A fitted model's guesses for possibly hypothetical materials:

ML-r2SCAN meta-GGA gives the indium terbium nitride In2TbN3 (space group Imm2, No. 44) (300 K) a lattice thermal diffusivity α_L of 18 mm²/s. ML-r2SCAN meta-GGA gives MnIr3I4Cl16 (space group C2/c, No. 15) a T_ord (mean field) of 96 K. ML-r2SCAN meta-GGA gives Lu3In6Ga2Cu6Au2 (space group R3m, No. 160) an average acoustic velocity of 2.3 km/s. ML-r2SCAN meta-GGA gives Ba2Zn2GeSi (space group P-6m2) a product of bulk resistivity and mean free path (ρ_0λ) along the optimal axis of 45 ×10⁻¹⁶ Ω m².